* indium arsenide (110) covered by hafnium triselenide (001): ML-r2SCAN+rVV10 with HSE06 band edges valence offset (film less substrate) -0.43 eV
* Y₃OsRu₂Zr₃ (space group Cm, #8), (001) surface: ML-r²SCAN work function 3.02 eV
* amorphous silicon lanthanum oxynitride (La/(Si+La) = 0.41, N/(N+O) = 0.25): ML-r2SCAN+rVV10 (remark: a learned potential made the glass) formation energy -2.85 eV/atom
* AlGa3Hg2Se8 (space group I-4): ML-r2SCAN and r2SCAN+rVV10 static dielectric constant 12.4